{"formula": "Sc8Bi3P3S", "sg": "I-4", "xc": "ML-DFT-r2SCAN", "Poisson ratio": 0.254}